However they are worded, all statements below give machine-learned estimates of the named method's results, not calculations or measurements. Some random noise has been added.

Our estimated HSE06 estimate of the pairing energy (neutral pair from neutral constituents, energy released on pairing) for the Fe interstitial paired with the Fe interstitial in zinc-blende Si₀.₅Ge₀.₅ (ordered alloy phase) is 1.32 eV.
Density functional theory with estimated HSE06 puts the pair binding energy (neutral pair from neutral constituents, > 0 is attractive) for Mg on Si's site next to Se on Ge's site in zinc-blende SiGe (F-43m, an ordered alloy) at 2.8 eV.
If you need the separation energy per unit area (after relaxation, impurity kept on the side that minimizes the energy) for a layer of Cr(110) on a substrate of B-terminated aluminium diboride-structured ScB2(11-21) with 7.2e14 atoms/cm² of nitrogen sandwiched between them (remark: this method has passed no lab check, and failed one on pairs that react), estimated r2SCAN+rVV10 gives about 3.91 J/m2.
For the Lu3Si5 (AlB2 type with ordered vacancies)/Ge(110) interface with substitutional nitrogen (remark: an idealized interface), the energy of segregation (dopant at the optimal interface site minus dopant in the semiconductor) at the estimated r2SCAN level of theory is -3.19 eV.
For Hf-terminated aluminium diboride-structured HfB2(0001) covered first with hydrogen at 3.4 atoms per nm² and then with Ag(111) (remark: this method has passed no lab check, and failed one on pairs that react), the relaxed separation energy per unit area at the estimated r2SCAN+rVV10 level of theory is about 2.7 J/m2.
Next is the Zr5Ge3/Si(001) interface with one vanadium atom in an interstitial position (remark: an idealized interface), where estimated r2SCAN puts the segregation energy (energy change on moving the dopant from inside the semiconductor to its most stable interface site) at -2.70 eV.
Next is an extra niobium atom between lattice sites at the buried interface of GdSi2-covered Si(001) (remark: an idealized interface), where estimated r2SCAN puts the interface segregation energy (referenced to the dopant inside the semiconductor, negative if the best interface site attracts it) at -3.19 eV.
